Crystal & Symmetry & System & Theory & Remark & Defect formation energy E^f for a mid-gap Fermi level [eV] \\
\hline
ordered BaTe$_{0.5}$S$_{0.5}$ & R$\bar{3}$m & K substitutional on Ba (KBa), in the growth that favours it most & ML-r2SCAN+rVV10 with HSE06 band edges & further charges may be stable & 0.05 \\